Task: estimate the ML-r²SCAN result for amorphous Si63Ge32Ca5 oxynitride with 31% N (remark: a learned potential made the glass).
Answer: static dielectric constant 6.59

Task: estimate the ML-r²SCAN result for Zr-Ba-Sc-O glass (cation ratio Zr:Ba:Sc = 61:27:12) (remark: a learned potential made the glass).
Answer: static dielectric constant 19.2

Task: estimate the ML-r²SCAN result for Si-P-Y-O glass (cation ratio Si:P:Y = 63:20:17) (remark: a learned potential made the glass).
Answer: static dielectric constant 5.55

Q: What does ML-r²SCAN give for IGZO glass (In:Zn:Ga = 44:39:17) (remark: a learned potential made the glass)?
A: The static dielectric constant is 14.3.

Q: What does ML-r²SCAN give for SiB0.913C1.696N0.739 glass (2.525 g/cc) (remark: a learned potential made the glass)?
A: The static dielectric constant is 10.8.

Q: What does ML-r²SCAN give for Zr-Hf-Al-O glass (cation ratio Zr:Hf:Al = 61:24:15) (remark: a learned potential made the glass)?
A: The static dielectric constant is 20.7.

Task: estimate the ML-r²SCAN result for Nb-Al-W-O glass (cation ratio Nb:Al:W = 55:24:21) (remark: a learned potential made the glass).
Answer: static dielectric constant 13.1

Q: What does ML-r²SCAN give for Hf-Si-La-O glass (cation ratio Hf:Si:La = 64:21:15) (remark: a learned potential made the glass)?
A: The static dielectric constant is 16.0.

Task: estimate the ML-r²SCAN result for Si23.9Mg14Ca3.3O45.8N12.9 glass (remark: a learned potential made the glass).
Answer: static dielectric constant 8.0

Task: estimate the ML-r²SCAN result for Si-P-Li-O glass (cation ratio Si:P:Li = 74:15:11) (remark: a learned potential made the glass).
Answer: static dielectric constant 4.32

Q: What does ML-r²SCAN give for Al17.3Si15.4Y5.8O54.2N7.4 glass (remark: a learned potential made the glass)?
A: The static dielectric constant is 8.4.

Q: What does ML-r²SCAN give for Hf-doped In2O3 glass (10 cation % Hf) (remark: a learned potential made the glass)?
A: The static dielectric constant is 16.8.

Task: estimate the ML-r²SCAN result for amorphous Sn64Au15Si15Al6 oxide (remark: a learned potential made the glass).
Answer: static dielectric constant 12.8

Task: estimate the ML-r²SCAN result for Hf20.6Al8.8Si4.4Zr2.9O51.2N12 glass (remark: a learned potential made the glass).
Answer: static dielectric constant 16.6

Task: estimate the ML-r²SCAN result for hafnium-germanium-selenium glass (17 at.% Hf, 42 at.% Ge and 41 at.% Se) (remark: a learned potential made the glass).
Answer: static dielectric constant 20.8

Task: estimate the ML-r²SCAN result for Ta/Ge-doped La2O3 glass (12 cation % Ta and 8 cation % Ge) (remark: a learned potential made the glass).
Answer: static dielectric constant 24.3